Surrogate-model predictions

1. zinc-blende GaAs (F-43m, No. 216), Si_{As}-Na_{Ga} pair: estimated DFT-HSE06 binding energy (positive if they attract) (between neutral defects) 0.64 eV
2. diamond cubic Si (Fd-3m), P on Si's site next to interstitial Ni: ML-predicted DFT-HSE06 binding energy (positive if they attract) (between neutral defects) -0.07 eV
3. 4H-SiC (P63mc, No. 186), S_{C}-F_{C} pair: estimated DFT-HSE06 binding energy (positive if they attract) (F_C(0) + S_C(0) → F_C–S_C(0)) 1.71 eV
4. monoclinic HfO2 (P21/c), Li on Hf's site next to Mn on Hf's site: ML-DFT-HSE06 binding energy (positive if they attract) (Li_Hf(0) + Mn_Hf(0) → Li_Hf–Mn_Hf(0)) 0.96 eV
5. theta-Al2O3, Fe_{i}-Be_{i} pair: ML-estimated DFT-HSE06 binding energy (positive if they attract) (Be_i(0) + Fe_i(0) → Be_i–Fe_i(0)) 0.57 eV
6. α-quartz SiO2, v_{O}-Fe_{Si} pair: surrogate DFT-HSE06 binding energy (positive if they attract) (Fe_Si(0) + v_O(0) → Fe_Si–v_O(0)) 2.42 eV